Machine-learning estimates, not calculations

Nb(110)–PtSi(011) interface | surrogate r²SCAN+rVV10 (remark: this method has passed no lab check, and failed one on pairs that react) | reversible work per unit area to separate the interface into two free surfaces: 3.63 J/m2
TiN(100) (Fm-3m) on top of Zr2Si(211) (I4/mcm) | surrogate r²SCAN+rVV10 | work per unit area to separate the interface into two free surfaces: 2.36 J/m2
B6P(10-11) (R-3m) on top of CdS(110) (F-43m) | surrogate r²SCAN+rVV10 | work per unit area to separate the interface into two free surfaces: 1.82 J/m2
MgO(100) (Fm-3m) on top of BaMg2P2(10-11) (P-3m1) | surrogate r²SCAN+rVV10 | work per unit area to separate the interface into two free surfaces: 0.5 J/m2
ZrTe3(001) (P21/m) on top of Fe3Al(100) (Fm-3m) | surrogate r²SCAN+rVV10 | work per unit area to separate the interface into two free surfaces: 2 J/m2
NdOCl(001) (P4/nmm) on top of Al2O3(0001) (R-3c) | surrogate r²SCAN+rVV10 | work per unit area to separate the interface into two free surfaces: 0.56 J/m2
P42/mnm CoGa3(111) on P6/mmm YCo5(0001) | surrogate r²SCAN+rVV10 | work per unit area to separate the interface into two free surfaces: 3.68 J/m2
Im-3m Li(111) on R-3m LiPb(11-20) | surrogate r²SCAN+rVV10 | work per unit area to separate the interface into two free surfaces: 1.12 J/m2
P63/mmc Zr(10-11) on Pm-3m ZrRh3(110) | surrogate r²SCAN+rVV10 | work per unit area to separate the interface into two free surfaces: 5.33 J/m2
Th(100) (Fm-3m) on top of Ta2C(10-10) (P-3m1) | surrogate r²SCAN+rVV10 | work per unit area to separate the interface into two free surfaces: 4.08 J/m2
Mo2GaC(0001) (P63/mmc) on top of Y4C5(100) (Pbam) | surrogate r²SCAN+rVV10 | work per unit area to separate the interface into two free surfaces: 2.38 J/m2
P6/mmm La10Si8O3(10-10) on C2/m NbSb2(10-1) | surrogate r²SCAN+rVV10 | work per unit area to separate the interface into two free surfaces: 1.71 J/m2